Values estimated by a neural network (not simulated directly).

ML-r2SCAN on a learned potential's paths gives rhodium vacancy diffusion in Rh (path: the easiest) an E$_{mig}$ of 1.90 eV. ML-DD-r2SCANH with spin-orbit coupling predicts that SrHfGe3O9 (R-3) has a predicted energy band gap of 7.07 eV. ML-r2SCAN gives LaRhN$_2$ (P4$_1$) a G-modulus of 52 GPa. ML-r2SCAN+rVV10 predicts that melt-quenched amorphous Te$_{48}$Si$_{28}$S$_{24}$ (remark: a learned potential made the glass) has a density of 3.76 g/cc. ML-r2SCAN+rVV10 with HSE06 band edges gives monolayer PbI2 on Zr(0001) (remark: this method failed a lab check) a barrier height Φ$_{Bn}$ of 1.22 eV. ML-r2SCAN predicts that KIr$_6$GeAs$_3$ (Pmn2$_1$) has an enthalpy of formation of -0.22 eV per atom. ML-r2SCAN+rVV10 with HSE06 band edges gives the CaTiF$_6$ (10$\bar{1}$0) [R$\bar{3}$m]/cubic BAs (110) interface a VBO (CaTiF$_6$ relative to BAs) of -5.90 eV. ML-r2SCAN+rVV10 predicts that melt-quenched amorphous SiO$_2$-ZnO-SrO (molar ratio 70:24:6) (remark: a learned potential made the glass) has a Young's modulus of 62 GPa. ML-r2SCAN+rVV10 predicts that ordered Ga$_{0.5}$Al$_{0.5}$Sb (R3m) (temperature: 300) has an isotropic average of the lattice thermal conductivity tensor at 300 K without isotopic disorder (phonon Boltzmann equation, r2SCAN meta-GGA) of 43 W/m-K. ML-r2SCAN with HSE06 band edges predicts that Ag vacancy in AgMgPO4 (Pnma) (remark: further charges may be stable) has an ε(0/-1) − E$_v$ of 1.18 eV. ML-r2SCAN predicts that NbMn4Ga3 (Im-3m) has a G-modulus of 51 GPa. an ML model of a dielectric-dependent hybrid + spin-orbit coupling gives the interface of NaSbO$_3$ with KTaO$_3$, (001) orientation, at the in-plane lattice constant of Sr$_{0.5}$Pb$_{0.5}$HfO$_3$ (remark: this method failed a lab check) a CBO (KTaO$_3$ relative to NaSbO$_3$) of 1.40 eV. ML-r2SCAN+rVV10 gives KAgHfCl$_6$ (P$\bar{3}$1c) an electron effective mass of 6.1 m₀. ML-r2SCAN gives Ni$_2$BiS (Pmma) a predicted energy band gap of 0.00 eV. ML-r2SCAN+rVV10 gives C$_{24}$F$_{42}$As$_2$Br$_2$Pd (P$\bar{1}$) an electron effective mass of 15.2 m₀. ML-r2SCAN gives amorphous Si67Mg22Ti8B3 oxide (remark: a learned potential made the glass) a dielectric constant κ (static) of 5.77. an ML model of a dielectric-dependent hybrid + spin-orbit coupling gives the interface of CaGe$_{0.5}$Zr$_{0.5}$O$_3$ with NaSb$_{0.75}$Ta$_{0.25}$O$_3$, (001) orientation, at the in-plane lattice constant of KSbO$_3$ (remark: this method failed a lab check) a VBO (CaZr$_{0.5}$Ge$_{0.5}$O$_3$ relative to NaTa$_{0.25}$Sb$_{0.75}$O$_3$) of 0.11 eV. ML-r2SCAN+rVV10 gives Zr-terminated Zr$_2$SnC (0001) (211 MAX structure) covered by Sr (111) (remark: this method failed a lab check) a reversible work per unit area to separate the interface into two free surfaces of 1.89 J/m^2. ML-r2SCAN+U gives LaMn4Cd2O12 (Pbcn) an enthalpy of formation of -2.01 eV per atom. ML-r2SCAN+rVV10 predicts that Rh$_2$AsTe (P4mm) has a bulk elastic modulus of 65 GPa. ML-HSE06 + spin-orbit coupling predicts that Si0.125Ge0.875/AlAs0.9375P0.0625 on GaAs(110) (remark: this method failed a lab check) has a CBO (AlAs$_{0.9375}$P$_{0.0625}$ relative to Si$_{0.125}$Ge$_{0.875}$) of -0.01 eV. ML-r2SCAN gives CsGaP$_2$ (P2$_1$2$_1$2$_1$) (temperature: 300) an isotropic average of the lattice thermal conductivity tensor at 300 K without isotopic disorder (phonon Boltzmann equation, r2SCAN meta-GGA) of 1.51 W/m-K. ML-HSE06 + spin-orbit coupling predicts that the interface of Ga$_{0.625}$In$_{0.375}$As with In$_{0.4375}$Al$_{0.5625}$As$_{0.4375}$P$_{0.5625}$, (001) orientation, at the in-plane lattice constant of GaAs (remark: this method failed a lab check) has a CBO (In$_{0.4375}$Al$_{0.5625}$As$_{0.4375}$P$_{0.5625}$ relative to In$_{0.375}$Ga$_{0.625}$As) of 0.53 eV. ML-r2SCAN gives GaGePO$_6$ (P$\bar{3}$1c) (remark: without LO-TO splitting) a highest Γ-point phonon frequency of 904 cm^-1. ML-HSE06 gives a (0001) slab of Sr$_2$Bi$_2$S$_5$ (P$\bar{3}$m1) (from the bulk band edges) an E$_{vac}$ − E$_{VBM}$ of 6.68 eV. ML-r2SCAN gives La$_3$MnInCoAu$_3$ (C2/m) an enthalpy of formation of -0.60 eV per atom. ML-r2SCAN+rVV10 gives tetragonal TaNi$_2$ (001)/cubic LiF (100) (remark: this method failed a lab check) a work per unit area to separate the interface into two free surfaces of 0.45 J/m^2. ML-r2SCAN predicts that Ba4Sm4Zn3PdO15 (P63mc) has an electron effective mass of 9.7 m₀. ML-r2SCAN+U gives a (010) slab of KFeF$_4$ (Cmcm) an E$_{vac}$ − E$_{VBM}$ of 6.76 eV. ML-r2SCAN gives ordered Mg$_{0.8}$Zn$_{0.2}$Rh (P4/mmm) a bulk elastic modulus of 138 GPa. ML-r2SCAN+rVV10 gives Ba$_8$Ca$_3$Zn$_2$Cu$_2$ (R3) an enthalpy of formation of -0.01 eV per atom. ML-HSE06 + spin-orbit coupling gives In0.3125Ga0.6875P/AlAs0.5P0.5 on Ge(110) (remark: this method failed a lab check) a CBO (AlAs$_{0.5}$P$_{0.5}$ relative to In$_{0.3125}$Ga$_{0.6875}$P) of -0.23 eV.